## Li3Mg4Ni (space group P4/mmm), single Li ↔ Ni site swap, charge: 0
ML-DFT-r2SCAN results
swap energy ΔE_swap for two nearby atoms: 0.2 eV

## HfO2-La2O3-Nb2O5-TiO2 glass (molar ratio 59.6:14.3:9.9:16.1)
ML-r2SCAN with HSE06's shift results
remark: a learned potential made the glass; this method failed a lab check
predicted optical band gap E_g from the Tauc plot: 4.4 eV

## Fe in Cu at 600 K
ML-DFT-r2SCAN results
free energy of solute segregation to grain boundaries: -0.1 eV

## Ba3Ga4O9 (0001) surface (space group R-3)
ML-r2SCAN+rVV10 results
ionization energy: 4.4 eV

## MnTe (space group Fm-3m), Te migration by the vacancy mechanism, charge: -2, path: the easiest
ML-r2SCAN on a learned potential's paths results
activation energy for migration: 1.4 eV

## AgFeSi2O6 (space group C2/c), at 300 K
ML-DFT-r2SCAN results
isotopically pure lattice thermal conductivity: 4 W m⁻¹ K⁻¹

## AuPb2 contact to AlN(000-1)
ML-r2SCAN with HSE06 band edges results
remark: this method failed a lab check
n-type SBH: 3.7 eV

## Hf2Mn3Pd (10-12) surface (space group P63/mmc)
ML-DFT-r2SCAN results
adsorption energy E_ads of H at the r2SCAN level: -0.9 eV

## IrSi (space group P213)
ML-DFT-r2SCAN results
r2SCAN-calculated ε_inf: 22

## Lu2Mg3Ti2GeO12 (space group I41/acd), at 300 K
ML-DFT-r2SCAN results
isotopically pure lattice thermal conductivity: 5 W m⁻¹ K⁻¹

## monoclinic NbAs2(001)/orthorhombic Pd3B(010) stack
ML-r2SCAN+rVV10 results
remark: this method failed a lab check
work of separation per unit area: 3.1 J/m²

## Cu with Cr in solid solution (750 K)
ML-DFT-r2SCAN results
free energy of solute segregation to grain boundaries: -0.3 eV